# Learned estimates of DFT results for materials that may not exist (not simulated directly)

N [Fd-3m], O(N) defect
functional: ML-r²SCAN with HSE06 band edges
remark: further charges may be stable
charge-state transition level (0/1-) referenced to the VBM: 4.37 eV

interface between Ta(110) and YPO4(100) (zircon type)
functional: ML-r²SCAN+rVV10 with HSE06 band edges
ΦBn: 3.20 eV